# A fitted model's guesses

ML-r2SCAN predicts that NaTlCdSiTe4 in C2/c (temperature: 300) has an isotropic average of the lattice thermal conductivity tensor at 300 K without isotopic disorder (phonon Boltzmann equation, r2SCAN meta-GGA) of 0.25 W/(m·K).
ML-r2SCAN predicts that RbKHfS3 in C2/c (at 300 K) has a lattice thermal conductivity κl in the absence of isotopic disorder of 0.9 W/(m·K).
ML-r2SCAN predicts that MgCuOF2 in Cc (at 300 K) has a lattice thermal conductivity κl in the absence of isotopic disorder of 8 W/(m·K).
ML-r²SCAN+rVV10 gives CdCl2 in R-3m (at 300 K) a lattice thermal conductivity κl in the absence of isotopic disorder of 2.9 W/(m·K).
ML-r2SCAN predicts that K3Ta3O6(BiO3)2 in P-62m (at 300 K) has a lattice thermal conductivity κl in the absence of isotopic disorder of 1.5 W/(m·K).
ML-r2SCAN gives LaCS2 in R-3m (temperature: 300) an isotropic average of the lattice thermal conductivity tensor at 300 K without isotopic disorder (phonon Boltzmann equation, r2SCAN meta-GGA) of 2.8 W/(m·K).
ML-r2SCAN predicts that alpha-HfNI (temperature: 300) has an isotropic average of the lattice thermal conductivity tensor at 300 K without isotopic disorder (phonon Boltzmann equation, r2SCAN meta-GGA) of 8 W/(m·K).
ML-r2SCAN gives RuOS in P2_13 an isotropic average of the lattice thermal conductivity tensor at 300 K without isotopic disorder (phonon Boltzmann equation, r2SCAN meta-GGA) of 34 W/(m·K).
ML-r²SCAN+rVV10 predicts that Ti7Ca3Br10N8 in Pc (at 300 K) has a lattice thermal conductivity κl in the absence of isotopic disorder of 1.8 W/(m·K).
ML-r²SCAN+U gives PbCs4F6 in R-3c (at 300 K) a lattice thermal conductivity κl in the absence of isotopic disorder of 0.6 W/(m·K).
ML-r2SCAN predicts that TlNaCs2Sb2 in Ibam (at 300 K) has a lattice thermal conductivity κl in the absence of isotopic disorder of 0.8 W/(m·K).
ML-r2SCAN predicts that V2LiKO6 in Fmmm (at 300 K) has a lattice thermal conductivity κl in the absence of isotopic disorder of 1.5 W/(m·K).
ML-r2SCAN gives Ti3Nd2O9 in Cm an isotropic average of the lattice thermal conductivity tensor at 300 K without isotopic disorder (phonon Boltzmann equation, r2SCAN meta-GGA) of 2.4 W/(m·K).
ML-r2SCAN gives AlCa4B3F20 in P2_12_12_1 (temperature: 300) an isotropic average of the lattice thermal conductivity tensor at 300 K without isotopic disorder (phonon Boltzmann equation, r2SCAN meta-GGA) of 1.1 W/(m·K).
ML-r²SCAN+rVV10 gives SnSeTe in P-42m (temperature: 300) an isotropic average of the lattice thermal conductivity tensor at 300 K without isotopic disorder (phonon Boltzmann equation, r2SCAN meta-GGA) of 2.4 W/(m·K).
ML-r2SCAN predicts that Ce2O2Ge in P-3m1 has an isotropic average of the lattice thermal conductivity tensor at 300 K without isotopic disorder (phonon Boltzmann equation, r2SCAN meta-GGA) of 6 W/(m·K).
ML-r2SCAN gives Al12CdRb4Sb6As4 in Cm an isotropic average of the lattice thermal conductivity tensor at 300 K without isotopic disorder (phonon Boltzmann equation, r2SCAN meta-GGA) of 2.7 W/(m·K).
ML-r2SCAN predicts that Be2TeSe in C2/m (at 300 K) has a lattice thermal conductivity κl in the absence of isotopic disorder of 27 W/(m·K).
ML-r2SCAN gives Sr3Sc4O9 in R-3 (at 300 K) a lattice thermal conductivity κl in the absence of isotopic disorder of 3.2 W/(m·K).
ML-r2SCAN predicts that SnCd2GeN4 in Pc has an isotropic average of the lattice thermal conductivity tensor at 300 K without isotopic disorder (phonon Boltzmann equation, r2SCAN meta-GGA) of 22 W/(m·K).
ML-r2SCAN predicts that AlAgO2 in P6_3/mmc (temperature: 300) has an isotropic average of the lattice thermal conductivity tensor at 300 K without isotopic disorder (phonon Boltzmann equation, r2SCAN meta-GGA) of 47 W/(m·K).
ML-r2SCAN predicts that In2MgSiAs4 in Pmn2_1 (temperature: 300) has an isotropic average of the lattice thermal conductivity tensor at 300 K without isotopic disorder (phonon Boltzmann equation, r2SCAN meta-GGA) of 11 W/(m·K).
ML-r²SCAN+U gives V2Mn2KO7Cl in Pma2 (at 300 K) a lattice thermal conductivity κl in the absence of isotopic disorder of 1.0 W/(m·K).
ML-r2SCAN gives TcTiNd2O7 in P2_1 (temperature: 300) an isotropic average of the lattice thermal conductivity tensor at 300 K without isotopic disorder (phonon Boltzmann equation, r2SCAN meta-GGA) of 4 W/(m·K).